Estimated by a model fitted to DFT

Within ML-predicted r2SCAN+rVV10, hexagonal zirconium(0001) with a rhombohedral nickel subsulfide (01-12) overlayer is found to have an ideal work of separation of 3.88 J m⁻².

Within ML-predicted r2SCAN+rVV10, gold(001) deposited on C-ended ditungsten carbide (110) (ζ-Fe2N type) (remark: this method has passed no lab check, and failed one on pairs that react) is found to have an ideal work of separation of 2.55 J m⁻².

orthorhombic potassium triselenide (110) with a trigonal silicon ditelluride (10-10) overlayer was studied in ML-predicted r2SCAN+rVV10 (remark: this method failed a lab check: work of separation), where its ideal work of separation equals 0.28 J m⁻².

Within ML-predicted r2SCAN+rVV10, Pm-3m FeRh(110) on P3121 IrGe4(10-11) is found to have an ideal work of separation of 2.81 J m⁻².

hexagonal Sc5Si3(10-10) with a fcc gold(111) overlayer was studied in ML-predicted r2SCAN+rVV10, where its ideal work of separation equals 3.54 J m⁻².

P4/mmm TiAl(101) on Pm-3m MgAg(110) was studied in ML-predicted r2SCAN+rVV10, where its ideal work of separation equals 2.29 J m⁻².

Within ML-predicted r2SCAN+rVV10, tetragonal potassium tetrafluoroaluminate (001) with an antiperovskite Sr3BiN(110) overlayer is found to have an ideal work of separation of 0.52 J m⁻².

rhombohedral magnesium cyanamide (01-12) with an orthorhombic AlGaN2(010) [wurtzite (10-10)] overlayer was studied in ML-predicted r2SCAN+rVV10, where its ideal work of separation equals 1.46 J m⁻².

Within ML-predicted r2SCAN+rVV10, cubic aluminum arsenide (110) with an orthorhombic BaPdS2(110) overlayer is found to have an ideal work of separation of 0.57 J m⁻².

orthorhombic magnesium silicon nitride (100) with an orthorhombic Pt2Ge3(100) overlayer was studied in ML-predicted r2SCAN+rVV10 (remark: this method failed a lab check: work of separation), where its ideal work of separation equals 1.92 J m⁻².

Within ML-predicted r2SCAN+rVV10, cubic LuNiSb(110) with a cubic cesium auride (110) overlayer is found to have an ideal work of separation of 1.31 J m⁻².

hexagonal tungsten carbide (11-20) with an orthorhombic niobium monoboride (010) overlayer was studied in ML-predicted r2SCAN+rVV10, where its ideal work of separation equals 4.62 J m⁻².

Al(111) on TiSi2(111) (C54 structure) was studied in ML-predicted r2SCAN+rVV10 (remark: this method has passed no lab check, and failed one on pairs that react), where its ideal work of separation equals 1.75 J m⁻².

orthorhombic BaAu2P4(001) with a fcc copper(100) overlayer was studied in ML-predicted r2SCAN+rVV10 (remark: this method failed a lab check: work of separation), where its ideal work of separation equals 2.14 J m⁻².

Within ML-predicted r2SCAN+rVV10, Im-3m Nb(110) on P4/mmm FePt(001) is found to have an ideal work of separation of 5.58 J m⁻².

Within ML-predicted r2SCAN+rVV10, cubic BaMoO3(100) with a C15 NdPt2(100) overlayer is found to have an ideal work of separation of 3.12 J m⁻².